Machine-learning estimates for known or invented materials:

compound, symmetry, case, method, remark, result
CsBS3O11, P21/c, interstitial Zn, "an ML model of the study of a defect (r2SCAN, against HSE06's band edges)", further charges may be stable, E_f(defect) at EF = (EV + EC)/2 for the most favorable chemical potentials 3.04 eV
"non-crystalline YSiAlON (19.7 at.% Y, 13 at.% Si, 9.2 at.% Al, 36.1 at.% O and 22.1 at.% N)", -, -, ML-r2SCAN, a learned potential made the glass, energy of formation (E_form) -2.63 eV/atom